Neural-network predictions (not simulated directly).

When orthorhombic Ag4RhIn in No. 65 is calculated with ML-r2SCAN, the ω_p is 5.5 eV.
We ran ML-r2SCAN on orthorhombic Sc2Ir5Sn in No. 55 and found that its ω_p is 2.9 eV.
When hexagonal YNi6As4 in No. 187 is calculated with ML-r2SCAN, the ω_p is 3.2 eV.
When monoclinic Mn2Cu4Bi4Pd5 in No. 12 is calculated with ML-r2SCAN, the ω_p is 3.8 eV.
We ran ML-r2SCAN on rhombohedral NiIrPd2 in No. 160 and found that its ω_p is 5.9 eV.
When Hf4ZrC5 in P4/mmm is calculated with ML-r2SCAN, the ω_p is 3.3 eV.
When monoclinic LaAu4Ge2 in No. 12 is calculated with ML-r2SCAN, the ω_p is 4.1 eV.
When monoclinic IrV3Te8 in No. 12 is calculated with ML-r2SCAN, the ω_p is 1.9 eV.
We ran ML-r2SCAN on orthorhombic Ba2Sr2AlSi6Pt5 in No. 25 and found that its ω_p is 4.0 eV.
When Ti2Hg12Te4Se3 in C2/c is calculated with ML-r2SCAN, the ω_p is 1.4 eV.
We ran ML-r2SCAN on HfScGaCu3Ir2 in F-43m and found that its ω_p is 4.4 eV.
When trigonal La2AgGa3 in No. 156 is calculated with ML-r2SCAN, the ω_p is 1.4 eV.
We ran ML-r2SCAN on monoclinic Ni2RhZn2 in No. 12 and found that its ω_p is 4.3 eV.
When rhombohedral AgAu4ZnAl2 in No. 166 is calculated with ML-r²SCAN, from the Fermi surface, the mean plasma energy ħω_p is 8.1 eV.
We ran ML-r2SCAN on monoclinic Ti2Co2Cu3 in No. 12 and found that its ω_p is 3.1 eV.
When monoclinic Y6Cu2C in No. 14 is calculated with ML-r2SCAN, the ω_p is 1.5 eV.